compound; space group; system; method; remark; result
amorphous Al94Ta6 oxynitride with 14% N; -; -; ML-hybrid DFT (HSE06); a learned potential made the glass; estimated bandgap with tail states 4.37 eV
In2V2O7(010) surface; C2/m; -; ML-DFT (r2SCAN); -; ionization potential 5.01 eV
Cd3ZnTe4; P3m1; -; ML-r2SCAN+rVV10; -; bulk modulus 43.8 GPa
BaSrCaTi2O7(010) surface; Imm2; from the bulk band edges; ML-hybrid DFT (HSE06); -; ionization potential 6.34 eV
PdSn2Be3(10-10) surface; P-3m1; -; ML-DFT (r2SCAN); -; vacuum work function 4.53 eV
La3Al7; Cmmm; -; ML-DFT (r2SCAN); -; ρ(300 K) 65 μΩ-cm
MnCoNi7Po2Bi8; P-1; -; ML-r2SCAN+rVV10; -; bulk modulus 70 GPa
Dy5Zn2Os2Au; P4/mmm; (112) surface; ML-DFT (r2SCAN); -; vacuum work function 3.25 eV
cubic La2O3(110) on ZrTe2(0001); -; -; ML-r2SCAN+rVV10; this method failed a lab check; W_sep 0.37 J/m2
Sr2NbPd4Ga3; Amm2; -; ML-DFT (r2SCAN); -; ω_p 2.62 eV
Ni5As; C2/m; -; ML-DFT (r2SCAN); -; estimated E_gap 0.00 eV
In6FeNi2Ag4Au16; C2/m; -; ML-DFT (r2SCAN); -; estimated E_gap 0.00 eV
Cu2FeAlO4(120) surface; P2/c; from the bulk band edges; ML-r2SCAN+U; -; ionization potential 5.10 eV
OCrF4; C2/m; at 300 K; ML-r2SCAN+U+rVV10; -; lattice thermal conductivity κ_pure of isotopically pure material 1.50 W m-1 K-1
47.6SiO2-46.6SrO-5.8Sc2O3 glass (mol%); -; -; ML-DFT (r2SCAN); a learned potential made the glass; energy of formation -3.23 eV per atom
AlGaAs (6.25% Al)–AlP heterointerface (substrate: Ge(110)); -; -; ML-HSE06 + spin-orbit coupling; this method failed a lab check; valence-band edge of Al0.0625Ga0.9375As above that of AlP 0.92 eV
Ho4Er2Sn3S15; P-1; -; ML-DFT (r2SCAN); -; κ_L (avg., isotopically pure, 300 K, r2SCAN-BTE) 1.76 W m-1 K-1
62.9In2O3-27.6SnO2-9.5Y2O3 glass (mol%); -; -; ML-r2SCAN+rVV10; a learned potential made the glass; formation energy E_f -1.99 eV per atom
Ra2LaBiO6; C2/m; -; ML-DFT (r2SCAN); -; electronic contribution to the dielectric constant from r2SCAN 4.51
interface between LaPb3 and β-Ga2O3(100); -; -; ML-DFT (r2SCAN); -; interfacial energy σ -2.09 J/m2
RbBeH2(111) surface; P4/mbm; -; ML-r2SCAN+rVV10; -; ionization potential 2.68 eV
Fe4B6O12S; Cm; at 300 kelvin; ML-r2SCAN+U; -; lattice thermal conductivity κ_pure of isotopically pure material 7.7 W m-1 K-1
InGaAs (75% In)–InAsSb (6.25% Sb) heterointerface (substrate: InP(001)); -; -; ML-HSE06 + spin-orbit coupling; this method failed a lab check; conduction-band edge of InAs0.9375Sb0.0625 above that of In0.75Ga0.25As -0.05 eV
RbDyO2(10-11) on top of InAs(110); -; -; ML-r2SCAN+rVV10 with HSE06 band edges; 4f levels left out; valence-band edge of RbDyO2 above that of InAs -1.89 eV